Estimated by a model fitted to DFT

Os(0001)/zabuyelite-structured Li<sub>2</sub>CO<sub>3</sub>(001) by ML-estimated r2SCAN+rVV10 (remark: this method failed a lab check: a work of adhesion's change between two substrates) => separation work 0.46 J m-2
cubic HoTe(100)/hexagonal Ti<sub>2</sub>GaC(0001) interface by ML-estimated r2SCAN+rVV10 => ideal work of separation (W<sub>sep</sub>) 2.35 J m-2
rhombohedral NaHF<sub>2</sub>(01-12)/hexagonal MoS<sub>2</sub>(0001) interface by ML-estimated r2SCAN+rVV10 => ideal work of separation (W<sub>sep</sub>) 0.2 J m-2
monoclinic Ni<sub>3</sub>Sn<sub>4</sub>(001)/monoclinic Nb<sub>6</sub>C<sub>5</sub>(11-1) interface by ML-estimated r2SCAN+rVV10 => ideal work of separation (W<sub>sep</sub>) 2.81 J m-2
Pnma Co2Si(100) on P63/mmc Tc(0001) by ML-estimated r2SCAN+rVV10 => ideal work of separation (W<sub>sep</sub>) 4.93 J m-2
L21 Co<sub>2</sub>MnAl(111)/orthorhombic Ru<sub>5</sub>Si<sub>3</sub>(010) interface by ML-estimated r2SCAN+rVV10 => ideal work of separation (W<sub>sep</sub>) 4.78 J m-2
half-Heusler LiZnP(110)/cubic InSb(110) interface by ML-estimated r2SCAN+rVV10 => ideal work of separation (W<sub>sep</sub>) 0.51 J m-2
C15 ScNi<sub>2</sub>(111)/cubic Nb<sub>3</sub>Ge(111) interface by ML-estimated r2SCAN+rVV10 => ideal work of separation (W<sub>sep</sub>) 4.02 J m-2
orthorhombic Cr<sub>3</sub>C<sub>2</sub>(001)/tetragonal SrGa<sub>4</sub>(112) interface by ML-estimated r2SCAN+rVV10 => ideal work of separation (W<sub>sep</sub>) 2.67 J m-2
Sb(0001)/rutile-structured SnO<sub>2</sub>(101) by ML-estimated r2SCAN+rVV10 (remark: this method failed a lab check: a work of adhesion's change between two substrates) => separation work 0.64 J m-2
cubic SrTl(110)/rhombohedral PdCoO<sub>2</sub>(0001) interface by ML-estimated r2SCAN+rVV10 => ideal work of separation (W<sub>sep</sub>) 3.65 J m-2
CsCl-type SmRh(110)/columbite MgNb<sub>2</sub>O<sub>6</sub>(010) interface by ML-estimated r2SCAN+rVV10 (remark: this method failed a lab check: work of separation) => ideal work of separation (W<sub>sep</sub>) 1.99 J m-2
fcc Pd(111)/α2-Ti<sub>3</sub>Al(0001) interface by ML-estimated r2SCAN+rVV10 => ideal work of separation (W<sub>sep</sub>) 5.39 J m-2
Pnma Pt3Ge2(100) on R-3c AlF3(11-20) by ML-estimated r2SCAN+rVV10 (remark: this method failed a lab check: work of separation) => ideal work of separation (W<sub>sep</sub>) 0.39 J m-2
CsCl-type PrHg(100)/tetragonal MoSi<sub>2</sub>(110) interface by ML-estimated r2SCAN+rVV10 => ideal work of separation (W<sub>sep</sub>) 2.88 J m-2
fcc Pd(110)/orthorhombic CaCl<sub>2</sub>(100) interface by ML-estimated r2SCAN+rVV10 (remark: this method failed a lab check: work of separation) => ideal work of separation (W<sub>sep</sub>) 0.68 J m-2
Pm-3m YAg(110) on P42/mnm MoO2(101) by ML-estimated r2SCAN+rVV10 => ideal work of separation (W<sub>sep</sub>) 2.99 J m-2
P63/mmc Hf(0001) on Pnma Ir2Si(010) by ML-estimated r2SCAN+rVV10 => ideal work of separation (W<sub>sep</sub>) 5.51 J m-2
orthorhombic Ag<sub>3</sub>Sn(001)/rhombohedral RbDyS<sub>2</sub>(10-11) interface by ML-estimated r2SCAN+rVV10 (remark: this method failed a lab check: work of separation) => ideal work of separation (W<sub>sep</sub>) 0.64 J m-2
cubic ZrN(100)/emplectite BiCuS<sub>2</sub>(001) interface by ML-estimated r2SCAN+rVV10 (remark: this method failed a lab check: work of separation) => ideal work of separation (W<sub>sep</sub>) 1.62 J m-2
cubic Ir<sub>3</sub>Ge<sub>7</sub>(100)/tetragonal Sn(100) interface by ML-estimated r2SCAN+rVV10 => ideal work of separation (W<sub>sep</sub>) 1.54 J m-2
hexagonal K<sub>3</sub>Sb(0001)/rhombohedral InF<sub>3</sub>(0001) interface by ML-estimated r2SCAN+rVV10 => ideal work of separation (W<sub>sep</sub>) 1.12 J m-2
Fd-3m ScNi2(100) on Fm-3m RbCl(100) by ML-estimated r2SCAN+rVV10 (remark: this method failed a lab check: work of separation) => ideal work of separation (W<sub>sep</sub>) 0.88 J m-2
hexagonal NbN(10-10)/cubic NdB<sub>6</sub>(111) interface by ML-estimated r2SCAN+rVV10 => ideal work of separation (W<sub>sep</sub>) 1.76 J m-2